Calculated results with some random noise added

| Crystal | Symmetry | Case | Functional | Remark | Result |
|---|---|---|---|---|---|
| bulk 2H-WSe<sub>2</sub> | - | Mn<sub>i</sub> diffusion, q = +2, unpaired electrons: 5 | approximate r2SCAN | - | migration energy in the (0 0 1) plane 0.92 eV |
| BeO | P63mc | Cu migration by the interstitial mechanism, wurtzite, charge +1 | approximate r2SCAN | - | migration energy in the (0 0 1) plane 0.58 eV |
| MoS2 | P63/mmc | H migration by the interstitial mechanism, bulk 2H, charge -1 | approximate r2SCAN | - | migration energy in the (0 0 1) plane 0.21 eV |
| Cu2O | Pn-3m | Mo migration by the interstitial mechanism, cuprite, charge +2 | approximate HSE06 | The search reached its limit of time before it had tried every likely hop, so a lower path is likelier than usual | three-dimensional migration energy 0.96 eV |
| zincblende CdTe | - | In<sub>i</sub> diffusion, q = +1 | approximate r2SCAN | - | three-dimensional migration energy 0.73 eV |
| 4H-SiC | - | Na<sub>i</sub> diffusion, q = +1 | approximate HSE06 | - | migration energy in the (0 0 1) plane 2.43 eV |
| GaN | P63mc | Pd migration by the interstitial mechanism, wurtzite, charge 0 | approximate r2SCAN | - | migration energy in the (0 0 1) plane 0.62 eV |
| zincblende GaAs | - | vacancy-assisted diffusion of substitutional tellurium on arsenic sites, q = -2 | approximate r2SCAN | - | three-dimensional migration energy 3 eV |
| zincblende ZnS | - | Cl<sub>i</sub> diffusion, q = -1 | approximate HSE06 | - | three-dimensional migration energy 0.18 eV |
| rhombohedral LiTaO<sub>3</sub> | - | Ni<sub>i</sub> diffusion, q = +2, unpaired electrons: 2 | approximate r2SCAN | - | migration energy in the (0 0 1) plane 1.56 eV |